Predictions of a model fitted to DFT for possibly hypothetical materials

## cesium telluride (CsTe12) (Fm-3m), (311) surface
ML-r2SCAN results
surface energy: 0.14 J/m2